Estimates from a network trained on simulations for known or invented materials (not simulated directly)

| Crystal | Space group | System | Method | Remark | Result |
|---|---|---|---|---|---|
| Zr₂Pd contact to β-Ga₂O₃(100) | - | - | ML-r²SCAN | - | interface energy -3.59 J/m² |
| amorphous Si58La21Al17Sr4 oxide | - | - | ML-r²SCAN | a learned potential made the glass | estimated gap with tail states 4.44 eV |
| glassy Te₂₆As₁₅Si₁₈Sb₄₁ | - | - | ML-r2SCAN+D3 | a learned potential made the glass | formation energy 0.05 eV/atom |
| Zn in Mo at 450 K | - | - | ML-r²SCAN | - | free energy of segregation to grain boundaries -0.56 eV |
| glassy In₇Ta₈₇S₆ | - | - | ML-r2SCAN+rVV10 | a learned potential made the glass | formation energy 0.07 eV/atom |
| AlNbO4 | C2/m | - | ML-HSE | - | electronic permittivity 3.71 |
| AsSb₃Sn | R3m | Sbᵢ diffusion, path: the easiest | ML-r2SCAN+rVV10 on a learned potential's paths | - | migration barrier 0.29 eV |
| Ag₅BiS₄ | Immm | chromium-for-silver substitution (CrAg) | ML-HSE | further charges may be stable | transition level above valence band (0/-1) 0.80 eV |
| C₁₄H₁₅FN₂O₂S | P1̄ | - | ML-r2SCAN+rVV10 | - | hole mass 11.3 m_e |
| Al host with Ca solute at T = 400 K | - | - | ML-r²SCAN | - | free energy of segregation to grain boundaries -1.14 eV |
| YZn₁₂ contact to c-BN(110) | - | - | ML-r2SCAN with HSE06 band edges | this method failed a lab check | electron barrier 2.35 eV |
| Ba2AgAl3Ge4 | R-3m | - | ML-r²SCAN | - | estimated band gap 0.00 eV |
| Cr4Y6O12Te | I-43m | - | ML-r2SCAN+U | - | shear modulus 55 GPa |
| TmTl(100)/SiC(110) (F4̄3m) junction | - | - | ML-r2SCAN+rVV10 | this method failed a lab check | work of separation 3.61 J/m² |
| LaBr3 | Cmcm | (001) surface | ML-r2SCAN+rVV10 | - | surface energy 0.22 J/m2 |
| Be₃Ga₆Ru₉Sc₄Tm₂ | R3̄m | - | ML-r²SCAN | 4f levels left out | estimated band gap 0.00 eV |
| In0.4375Ga0.5625P0.4375Sb0.5625/InAs0.125Sb0.875 on InAs0.4375P0.5625(110) | - | - | ML-HSE06 + spin-orbit coupling | this method failed a lab check | electron barrier from the first layer into the second -0.13 eV |
| As₂LiRb₂Sc | P4̄m2 | - | ML-r2SCAN+rVV10 | - | formation energy -0.98 eV/atom |
| AuHgNa₃S₅Sn | I4̄2m | - | ML-r²SCAN | - | formation energy -0.77 eV/atom |
| Li2VO3 | C2/m | - | ML-r²SCAN | - | bulk modulus 120 GPa |
| Sr(OH)F | Pmn21 | - | ML-r²SCAN | - | electronic permittivity 2.36 |
| TaNi₂Ga contact to CdSe(0001̄) | - | - | ML-r²SCAN | - | interface energy 0.59 J/m² |
| BaGaInRh | R3m | - | ML-r²SCAN | - | estimated band gap 0.00 eV |
| amorphous Si42Lu31C19La8 oxide | - | - | ML-r2SCAN with HSE06's shift | a learned potential made the glass; this method failed a lab check | estimated Tauc gap 6.19 eV |
| As₅Ca₆Lu₃O₂₄ | P2₁/c | - | ML-r2SCAN, quasi-harmonic to first order | - | mean linear thermal expansion at 300 K by r2SCAN 7.0 10⁻⁶/K |
| O₅Pd₂SiTl₂ | C2/m | at T = 300 K | ML-r²SCAN | - | isotopically pure lattice thermal conductivity 1.26 W/(m K) |
| AgKSe | P2₁/m | - | ML-HSE | - | electronic permittivity 4.94 |
| amorphous B84W9Al7 oxide | - | - | ML-r²SCAN | a learned potential made the glass | static dielectric constant 4.29 |
| Cu3Au(111) on GaPO4(01−12) (berlinite structure) | - | - | ML-r2SCAN+rVV10 with HSE06 band edges | - | electron barrier 2.58 eV |
| Nb₂O₅(111) (B-type pentoxide type)–Os(0001) interface | - | - | ML-r2SCAN+rVV10 with HSE06 band edges | - | electron barrier 0.76 eV |
| C₁₀H₂₀Br₂GeS₄ | P2/c | - | ML-r2SCAN+rVV10 | - | mean electron effective mass 2.07 m_e |
| Fm-3m BaF2(111) on P4/nmm LaOF(100), fit 3 | - | - | ML-r2SCAN+rVV10 with HSE06 band edges | - | valence offset (film less substrate) -2.86 eV |